| Formula | Functional | Remark | Electron tunneling barrier [eV] |
|---|---|---|---|
| amorphous Hf0.7Si0.3O2 on Si | ML-r2SCAN with hybrid band edges | a learned potential made the glass; this method failed a lab check | 1.76 |
| a-Ga0.6Y0.4O0.91N0.39 gate dielectric on GaAs | ML-r2SCAN with hybrid band edges | a learned potential made the glass; this method failed a lab check | 0.68 |